Compound  Symmetry  System  Theory  Remark  Result
Ag15 Au8 Pt4 Y2  P2/m  -  ML-DFT-r2SCAN  -  bulk modulus 125 GPa
bilayer TeC4N2H8O4  -  -  ML-r²SCAN+rVV10  this method failed a lab check  W_sep 0.370 J m-2
GaP  F-43m  (110) surface, from the bulk band edges  ML-DFT-r2SCAN  -  ionization potential 5.49 eV
Te1 Zr6  P-1  (001) facet  ML-DFT-r2SCAN  -  γ_surf 1.29 J m-2